Approximate values: calculated results with some random noise added.

In approximate r2SCAN, the grain boundary segregation free energy associated with Be in the Ta matrix (T = 650 K) is about -2.88 eV.
For crystalline Nb₃YN₄ on an amorphous ZrO₂ substrate, interfacial oxygen 7 nm⁻² (remark: a learned potential made the glass), the work of separation W_sep without relaxation at the approximate r2SCAN level of theory is 4.9 J m⁻².
We report the approximate r2SCAN energy with respect to the main interfacial site when replacing aluminum in the first atomic layer of AlAs for Be substituting for Al or Ga at the AlAs/GaAs(001) interface (1.56×10¹⁴ cm⁻²) as about 0.2 eV.
Modelling lanthanum interstitial migration in tetragonal titanium oxide TiO₂ (I4₁/amd, anatase, +3 charge state) with approximate r2SCAN, one finds that the (0 0 1) in-plane migration barrier is about 1.4 eV.
Using approximate HSE06, we find that the impurity segregation energy (interface minus bulk In₀.₅Ga₀.₅P) for interstitial F at the In₀.₅Al₀.₅P/In₀.₅Ga₀.₅P(001) interface (1.55×10¹⁴ cm⁻²) is -0.6 eV.
We consider O_N–P_N in gallium nitride GaN, for which the approximate HSE06 binding energy E_b (neutral pair from neutral constituents, positive means attraction) is about 0.56 eV.
System: Si_In–Oᵢ in bixbyite In₂O₃ (Ia3̄); functional: approximate HSE06; binding energy E_b (neutral pair from neutral constituents, positive means attraction): about 0.96 eV.
The conduction-band offset (ZnS₀.₀₆₂₅Se₀.₉₃₇₅ minus Hg₀.₅₆₂₅Zn₀.₄₃₇₅S) for Hg0.5625Zn0.4375S/ZnS0.0625Se0.9375 on ZnSe(001), according to approximate HSE06+SOC, is 1.19 eV.
For B_Si–Sn_Si in Si, the approximate HSE06 binding energy E_b (neutral pair from neutral constituents, positive means attraction) is 0.57 eV.
Result for P_Si in β-Si₃N₄, approximate r2SCAN level, metastable trap level E_t − E_v (0/-1): 2.18 eV.
Our approximate r2SCAN estimate of the upper bound for the barrier height of long-range 3-D migration for Sb migration by the interstitial mechanism in YF3 (Pnma, orthorhombic, charge -1) (remark: The r2SCAN search in 64 sites also met a path whose top is at only about 0.5 eV; The lowest form's or the saddle's largest moves, in the smaller cell and then in HSE06, add up to over 0.8 Å, so HSE06's value is less sure) is 0.9 eV.
The predicted valence-band offset (KTa₀.₂₅Nb₀.₇₅O₃ minus YLuO₃) for KTa0.25Nb0.75O3/YLuO3 on PrScO3(001), using approximate dielectric-dependent hybrid+SOC, is about -0.42 eV.
The predicted trap level E_t − E_v (0/-1) for In_Zr in m-ZrO₂, using approximate HSE06, is 0.1 eV.
Approximate r2SCAN puts the impurity segregation energy (interface minus bulk GaN) for Mn substituting for Ga or In at the In₀.₂₅Ga₀.₇₅N/GaN(0001) interface (2.85×10¹⁴ cm⁻²) (remark: a nearly equal site gives another shift) at about -0.16 eV.
For a system consisting of Mn on Ga's site next to Sn on Ga's site in wurtzite GaN (P63mc), the approximate HSE06 binding energy E_b (neutral pair from neutral constituents, positive means attraction) is about 2.09 eV.
For IrO2 on β-Ga2O3(100) (remark: this method failed its lab check), approximate r2SCAN with HSE06 band edges gives the n-type SBH as about 2.03 eV.
Within approximate HSE06, the trap depth E_c − E_t (-1/-2) for La on Ca's site next to Na on Ca's site in CaF2 (Fm-3m) (remark: the host may rearrange around La_Ca–Na_Ca(-2)) comes to about 0.20 eV.
